Estimates, from a fitted model

For each compound: ML-estimated band gap [eV]; ML-estimated melting point [kelvin]; ML-estimated highest phonon frequency [meV]; ML-estimated volume per atom [Å³]
In4Ag2Te7 0.84, 1014, 21.3, 33
Ge0.42W0.58S2 1.69, 1293, 56.6, 21
Hg0.95Mg0.05Ga4As4S 1.16, 1259, 43.4, 23
K3Ga3Si7S20 3.72, 1082, 74.5, 23
K0.4Na0.1GePb1.75S4 2.08, 1005, 51.7, 25
CsCeMgSe3 2.52, 1483, 33.3, 33
DyAgS2 2.45, 1472, 35.7, 23
Ti1.7V0.3O3 0.19, 2032, 84.4, 10.3
K2HfBr6 3.90, 1002, 28.6, 33
Co0.9Zn0.1RuO3 0.57, 1472, 81.3, 10.0
Al3Pb4ClO8 3.56, 1404, 107, 16.4
Zr0.99Hf0.01S2 1.81, 1687, 41.3, 23
orthorhombic La3IrO7 (Cmcm) 0.59, 1962, 87.0, 14.3
SrH3C2.9Tl0.1O7 4.18, 737, 357, 10.9
Mg0.99Zn0.01In2S4 2.81, 1438, 46.0, 22
SmBi(SbO4)2 3.21, 1629, 95.7, 13.2
NaInAs2S7 2.31, 724, 55.3, 24
Cu2CdSnTe3S 0.87, 967, 36.3, 27
KLa3O5 5.04, 2163, 70.3, 17.4
CaAs6O10 3.93, 823, 103, 15.8
La3WCl2.82F0.18O6 3.89, 1707, 99.5, 15.9
SiPbS3 2.63, 1037, 78.7, 24
SrCa5S6 4.27, 2441, 35.8, 24
hexagonal CdO0.6Se0.4 (P63mc) 1.42, 1469, 53.7, 19.9
Zn0.9Ca0.1P2 1.84, 1212, 58.5, 20
Li0.92Zn0.5Ge1.5Ga0.08N3 3.48, 1624, 104, 11.1
Pm4Cd3Sb6O24 3.60, 1764, 95.6, 12.8
Li2In2Ge0.2Si0.8Se6 2.52, 1097, 56.5, 25
tetragonal Ba0.5Cs0.5CuSF (P4/nmm) 2.61, 1106, 42.1, 21
NaNiVO4 2.20, 1467, 109, 11.9
RbLa3GeSe7 2.18, 1454, 34.5, 28
CdInBrO2 2.90, 1442, 69.2, 17.4